Q: What does ML-r2SCAN+U give for TlBa2Hf2TaO9 (space group P-3m1)?
A: The K0 is 174 GPa.

Q: What does ML-r²SCAN give for Cu2AgZn3 (space group P4/mmm)?
A: The K0 is 124 GPa.

Task: estimate the ML-r²SCAN result for GaAsO3 (space group R-3).
Answer: K0 38 GPa

Q: What does ML-r²SCAN give for MgCoGa2 (space group Pnma)?
A: The K0 is 94 GPa.

Task: estimate the ML-r²SCAN result for MgSc3Zn20Pd16 (space group P4/mmm).
Answer: K0 133 GPa

Q: What does ML-r²SCAN give for Hf2Zr6InGa3C5 (space group P3)?
A: The K0 is 144 GPa.

Task: estimate the ML-r²SCAN result for V2Ni9Rh (space group R-3m).
Answer: K0 232 GPa

Q: What does ML-r2SCAN+rVV10 give for Sc2SnSe4 (space group C2/m)?
A: The K0 is 49 GPa.

Q: What does ML-r²SCAN give for Rh6Ga2O (space group Fm-3m)?
A: The K0 is 234 GPa.

Q: What does ML-LDA give for Y5IrS4 (space group I4/mmm)?
A: The K0 is 104 GPa.

Q: What does ML-r²SCAN give for Y6Ga3Ni2Pt (space group P21/c)?
A: The K0 is 76 GPa.

Task: estimate the ML-r²SCAN result for MnGaCo6Si2Ru6 (space group Pm-3).
Answer: K0 235 GPa